Estimated by a model fitted to DFT

| Compound | Space group | System | Theory | Remark | Result |
|---|---|---|---|---|---|
| 4H-carborundum | - | complex formed by silicon-site gold and a silicon-on-carbon antisite | surrogate DFT-HSE06 | - | pair binding energy (Au$_\text{Si}^{•}$ + Si$_\text{C}^{•}$ + h⁺ ⇌ (Au$_\text{Si}$-Si$_\text{C}$)$^{•••}$, positive means attraction) 2.52 eV |
| wurtzite GaN | P63mc | C on Ga's site next to La on Ga's site | ML-DFT-HSE06 | - | pair binding energy (Fermi energy at mid-gap, positive means attraction) 0.88 eV |
| gallium(III) antimonide-I | - | complex formed by antimony-site oxygen and an interstitial chlorine atom | estimated DFT-HSE06 | - | pair binding energy (Fermi energy at mid-gap, positive means attraction) 1.28 eV |
| HfO$_2$ (hafnium(IV) oxide) | Pca2$_1$ | complex formed by hafnium-site boron and hafnium-site zirconium | surrogate DFT-HSE06 | - | pair binding energy (Fermi level at the host's own trapped hole's level, positive means attraction) 0.12 eV |
| alpha-quartz silicon(IV) oxide | - | complex formed by silicon-site beryllium and an interstitial hydrogen atom | estimated DFT-HSE06 | shallow levels aren't counted | transition level ε(0/−) measured from the VBM 1.57 eV |
| theta-aluminum(III) oxide | - | complex formed by aluminum-site sodium and aluminum-site silicon | ML-DFT-HSE06 | - | pair binding energy (Na$_\text{Al}^{•}$ + Si$_\text{Al}^{•}$ ⇌ (Na$_\text{Al}$-Si$_\text{Al}$)$^{••}$, positive means attraction) -0.02 eV |
| zinc-blende cadmium(II) telluride | - | complex formed by cadmium-site germanium and cadmium-site yttrium | estimated DFT-HSE06 | - | pair binding energy (Ge$_\text{Cd}^{×}$ + Y$_\text{Cd}^{•}$ ⇌ (Ge$_\text{Cd}$-Y$_\text{Cd}$)$^{•}$, positive means attraction) 0.2 eV |
| β-trisilicon tetranitride | - | complex formed by silicon-site magnesium and silicon-site zirconium | ML-DFT-HSE06 | - | pair binding energy (Mg$_\text{Si}^{×}$ + Zr$_\text{Si}^{×}$ ⇌ (Mg$_\text{Si}$-Zr$_\text{Si}$)$^{×}$, positive means attraction) 0.55 eV |
| zinc-blende ZnS | - | vacancy-mediated aluminum diffusion on the zinc sublattice, q=-1 | surrogate DFT-r2SCAN | - | migration barrier 1.63 eV |
| zinc-blende gallium monoarsenide | - | complex formed by gallium-site cadmium and arsenic-site fluorine | estimated DFT-HSE06 | - | pair binding energy (neutral pair from neutral constituents, positive means attraction) 1.79 eV |
| zinc-blende aluminium arsenide | - | W$_\text{i}$ migration, q=+1 | ML-DFT-HSE06 | - | migration barrier 1.57 eV |
| ordered Hf$_{0.5}$Zr$_{0.5}$O$_2$ | Pc | complex formed by hafnium-site carbon and hafnium-site titanium, ordered alloy structure | ML-predicted DFT-HSE06 | - | pair binding energy (Fermi level at the host's own trapped hole's level, positive means attraction) 0.34 eV |
| sphalerite zinc telluride | - | complex formed by an interstitial hydrogen atom and an interstitial oxygen atom | estimated DFT-HSE06 | - | pair binding energy (neutral pair from neutral constituents, positive means attraction) 0.63 eV |
| C-type yttrium sesquioxide | - | complex formed by yttrium-site silver and an interstitial fluorine atom | surrogate DFT-HSE06 | - | pair binding energy (Ag$_\text{Y}^{×}$ + F$_\text{i}^{×}$ ⇌ (Ag$_\text{Y}$-F$_\text{i}$)$^{×}$, positive means attraction) 1.08 eV |
| bulk 2H-moly disulfide | - | W$_\text{i}$ migration, q=0 | ML-predicted DFT-HSE06 | - | migration barrier 1.44 eV |
| h-boron nitride | P6$_3$/mmc | complex formed by nitrogen-site iodine and boron-site manganese | surrogate DFT-HSE06 | - | pair binding energy (I$_\text{N}^{••}$ + Mn$_\text{B}$′ ⇌ (I$_\text{N}$-Mn$_\text{B}$)$^{•}$, positive means attraction) 3.6 eV |
| rhombohedral perovskite lanthanum aluminium oxide | - | complex formed by aluminum-site carbon and lanthanum-site phosphorus | ML-estimated DFT-HSE06 | - | pair binding energy (C$_\text{Al}^{•}$ + P$_\text{La}^{••}$ ⇌ (C$_\text{Al}$-P$_\text{La}$)$^{•••}$, positive means attraction) 1.07 eV |
| bixbyite diindium trioxide | - | Ta$_\text{i}$ migration, q=+1 | ML-estimated DFT-HSE06 | - | migration barrier 1.75 eV |
| cubic scandium sesquioxide | Ia$\bar{3}$ | complex formed by scandium-site lanthanum and an interstitial lithium atom | ML-estimated DFT-HSE06 | shallow levels aren't counted | transition level ε(2+/+) measured from the VBM 0.28 eV |
| tetragonal SrTiO3 | I4/mcm | Ga on Sr's site next to La on Ti's site | ML-DFT-HSE06 | shallow levels aren't counted | transition level ε(0/2−) measured from the VBM 3.28 eV |
| tetragonal zirconium(IV) oxide | - | vacancy-mediated beryllium diffusion on the zirconium sublattice, q=-6 | surrogate DFT-HSE06 | - | migration barrier 2.28 eV |
| rock-salt titanium(III) nitride | - | vacancy-mediated boron diffusion on the nitrogen sublattice | ML-DFT-r2SCAN | - | migration barrier 4.26 eV |
| YOF | R-3m | As migration by the interstitial mechanism, rhombohedral, charge +3 | estimated DFT-r2SCAN | - | migration barrier 1.89 eV |
| α-quartz germanium(IV) oxide | - | vacancy-mediated carbon diffusion on the oxygen sublattice, q=0 | ML-estimated DFT-r2SCAN | - | migration barrier 3.11 eV |
| wurtzite aluminium nitride | P6$_3$mc | complex formed by aluminum-site hafnium and nitrogen-site selenium | ML-estimated DFT-HSE06 | shallow levels aren't counted | transition level ε(+/0) measured from the VBM 4.5 eV |
| β-Ga2O3 | C2/m | Se on O's site next to a vacancy of Ga | ML-estimated DFT-HSE06 | - | pair binding energy (Se$_\text{O}^{••••}$ + V$_\text{Ga}^{•}$ ⇌ (Se$_\text{O}$-V$_\text{Ga}$)$^{•••••}$, positive means attraction) 7.06 eV |
| orthorhombic disilicon dinitride oxide | - | Sn$_\text{i}$ migration, q=+2 | ML-estimated DFT-HSE06 | - | migration barrier 0.86 eV |
| zinc-blende SiGe | F-43m | S on Ge's site next to Sb on Ge's site, an ordered alloy | ML-estimated DFT-HSE06 | - | pair binding energy (S$_\text{Ge}^{×}$ + Sb$_\text{Ge}^{•}$ + e⁻ ⇌ (S$_\text{Ge}$-Sb$_\text{Ge}$)$^{×}$, positive means attraction) 0.42 eV |
| anatase titanium(IV) oxide | - | Au$_\text{i}$ migration, q=-1 | ML-estimated DFT-HSE06 | - | migration barrier 1.04 eV |
| C | Fd-3m | interstitial F next to interstitial Ni | surrogate DFT-HSE06 | shallow levels aren't counted | transition level ε(0/−) measured from the VBM 3.34 eV |
| zinc-blende indium monophosphide | F$\bar{4}$3m | complex formed by phosphorus-site nitrogen and indium-site tin | ML-DFT-HSE06 | shallow levels aren't counted | transition level ε(0/−) measured from the VBM 1.33 eV |
| CuAu-I ordered In$_{0.5}$Ga$_{0.5}$As | - | complex formed by gallium-site phosphorus and gallium-site zinc, ordered alloy structure | estimated DFT-HSE06 | - | pair binding energy (P$_\text{Ga}^{••}$ + Zn$_\text{Ga}$′ ⇌ (P$_\text{Ga}$-Zn$_\text{Ga}$)$^{•}$, positive means attraction) 0.56 eV |